Properties predicted by machine learning for known or invented materials (not calculations).

The neutral phosphorus vacancy in HgCdSn₂P₄ [I-4] (P-rich) was studied in ML-r2SCAN, where its formation energy equals 1.44 eV.
Within ML-r2SCAN, the (010) AuGaBi₃ surface [Ima2] is found to have an adsorption energy of H2O by r2SCAN of -0.23 eV.
Within ML-r2SCAN, PdCu₂Ga₄ [R-3m] is found to have a formation energy of -0.21 eV per atom.
the (021) PbCuPuS₃ surface [P2₁/m] (from the bulk band edges) was studied in ML-r2SCAN, where its ionization energy equals 4.53 eV.
Within ML-r2SCAN, Sr₇Ca₂Mg₆Si₉ [Cmcm] is found to have a bulk modulus of 46.3 GPa.
BeAl₂O₄(100) covered by CuZn(110) was studied in ML-r²SCAN+rVV10 with HSE06 band edges, where its electron barrier equals 4.90 eV.
Within ML-r²SCAN+rVV10, the (100) La₄Se₅S surface [C2/m] is found to have an ionization energy of 5.50 eV.
Within ML-r²SCAN+rVV10, CrSe₅ [P2/m] is found to have a shear modulus of 18.1 GPa.
CsCrTe₂ [R3m] was studied in ML-r2SCAN, where its formation energy equals -0.82 eV per atom.
Within ML-HSE06, Rb3PtH5 [Fm-3m] is found to have an estimated band gap of 3.94 eV.
Hydrogen at an interstitial site in HgCdTe₂ [P3m1] was studied in ML-r²SCAN+rVV10 with HSE06 band edges (remark: further charges may be stable), where its transition level above valence band (+1/0) equals 0.61 eV.
the (110) Nb₂C surface [Fd-3m] was studied in ML-r2SCAN, where its work function equals 3.51 eV.
Within ML-r²SCAN+rVV10, the (211) MgAl₃Be surface [Pm-3m] is found to have a surface energy of 0.99 J/m².
Within ML-r2SCAN, MgGa₂SiN₄ [I-42m] is found to have an electronic permittivity by r2SCAN of 4.75.
Within ML-r2SCAN, Ba₄PtIn [P6₃/mmc] is found to have a bulk modulus of 18.8 GPa.
Within ML-r²SCAN+rVV10, amorphous Ta₂O₅–ZrO₂–HfO₂ (49.3 mol% Ta₂O₅, 29.9 mol% ZrO₂, 20.9 mol% HfO₂) (remark: a learned potential made the glass) is found to have a Young's modulus of 105 GPa.
amorphous Al0.5Sm0.5O1.09N0.27 on Ge7Sn was studied in ML-r²SCAN with hybrid band edges (remark: a learned potential made the glass; this method failed a lab check; 4f levels left out), where its electron barrier equals 2.73 eV.
Within ML-r2SCAN, Sr₃Rh₂Cu [R-3c] is found to have an estimated band gap of 0.00 eV.
ZnSc₂O₄ [P4₂/mbc] was studied in ML-r2SCAN, where its electronic permittivity equals 4.20.
the (001) K₂Y₃Ni₂PdO₈ surface [P2₁/c] was studied in ML-r²SCAN+U, where its ionization energy equals 1.92 eV.
N on O's site in LiPbB5O9 [P21/c] (in the growth that favours it most) was studied in ML-r²SCAN with HSE06 band edges (remark: further charges may be stable), where its formation energy with Fermi level in mid gap equals 1.56 eV.
Within ML-r²SCAN+rVV10 with HSE06 band edges, SrO-terminated SrTiO₃(001) covered by Ti(0001) is found to have an electron barrier of 0.01 eV.
Within ML-RPBE, the (010) surface of MgZr20Zn3In3Pd9 [P-1] is found to have an adsorption energy of H by RPBE of -0.84 eV.
Within ML-r²SCAN+rVV10, NaBiCl₄ [C2/c] is found to have an estimated band gap of 4.11 eV.
ZrMo₄S₈ [P6₃/mmc] was studied in ML-r2SCAN, where its hole mass equals 1.59 m_e.
Cr₂AlC(0001) (P6₃/mmc) on BaTiO₃(100) (P4mm) was studied in ML-r²SCAN+rVV10 (remark: this method failed a lab check), where its work of separation equals 2.83 J/m².
Within ML-r²SCAN+rVV10, LiZn₃InTe₄ [P-43m] is found to have a formation energy of -0.52 eV per atom.
A dilute In solute in Mn [Im-3m] was studied in ML-r2SCAN, where its heat of solution from its element equals 0.12 eV.
amorphous Hf₀.₈₈Ba₀.₀₉Nb₀.₀₃O₁.₆₂N₀.₂ was studied in ML-r2SCAN (remark: a learned potential made the glass), where its static dielectric constant equals 19.5.
Rb₆OI₄ [R-3c] was studied in ML-r²SCAN and r²SCAN+rVV10, where its electronic permittivity equals 2.83.
SrLaMg₂In₄ [Amm2] was studied in ML-r2SCAN, where its plasma frequency equals 3.06 eV.
Within ML-r2SCAN, a CoAl/AlAs(001) Schottky junction is found to have an interface energy of 1.46 J/m².